Estimates, from a fitted model

ML-estimated second-order elastic constant C12 [gigapascals]:
TaB₁.₈₂Ga₀.₁ = 152
Sn₀.₉₄Al₀.₀₆ = 36.4
Al₀.₈₉₆₈Mo₀.₉₄₈Si₁.₀₉₈Au₀.₀₅₇₂ = 115
Cr₀.₉₇Ni₀.₀₃ = 73
cubic Ta₃Ge (Pm3̄n, #223) = 128
Ba(LiO)₂ = 44.3
Ti0.8Mo0.2 = 105
Na₃Fe₂Te₂Cl₁₇ = 10.7
MnGe₂ = 37.3
Al₆TeO₁₂ = 154
AlS = 31.4
Mn2.43Cr1.98Cd0.12Fe0.47Si2.75Ge0.25O12 = 116
Ca₂NBr = 36.5
Al₁₇.₁₇V₂In₃.₀₃ = 57
MoLuV = 76
Mg0.98Cu0.02O2H2 = 42.4